Surrogate-model predictions

| compound | system | theory | result |
|---|---|---|---|
| low quartz (silicon dioxide) | rhenium at the silicon position complexed with zinc at the silicon position | estimated HSE06 | binding energy (positive if they attract) (Fermi level at mid-gap) 2.29 eV |
| zinc-blende ZnS | tungsten diffusing interstitially, +6 charge state | ML-predicted r2SCAN | migration barrier 2.13 eV |